The reference value for the ML-estimated band gap of Tl6InSb3S14 is 1.93 eV.
Eu4TlS8's room-temperature ML-estimated band gap is 1.29 electron-volts.
material=BaEuZnN2, property=ML-estimated band gap, value=0.47 eV
Bear in mind that BaSb2S6 has an ML-estimated bandgap of 2.46 eV.
For Cd3Hg2S3.92N0.08Se, the room-temperature ML-estimated E_g is 1.25 eV.
Worth remembering: MnS9 has an ML-estimated E_g of 2.10 electron-volts.
BaK3Se6Cu7; ML-estimated band gap; 1.3 electronvolts
The ML-estimated band gap energy of Dy1.98Nd0.02O3 at room temperature is 4.80 eV.
In the case of Sn0.9468Si0.0498Te, the room-temperature ML-estimated bandgap is 0.45 electron-volts.
Nominal ML-estimated bandgap of Zn3N1.88Mg0.12: 1.88 eV
Take the ML-estimated band gap of Ba2La0.94Sm0.06InSe5 to be 2.2 eV.
The accepted ML-estimated band gap of GeCuAgHgSe4 is 1.09 eV.
Hint: Na13B6AgSO18 has an ML-estimated band-gap energy of 3.96 electron volts.
Sn0.54Ca0.46S is known to have a room-temperature ML-estimated band-gap energy of 1.8 eV.
P0.9As0.1 is characterized by a room-temperature ML-estimated bandgap of 0.44 eV.
Pr6Ge4S17 (room temperature) — ML-estimated energy gap: 3.24 eV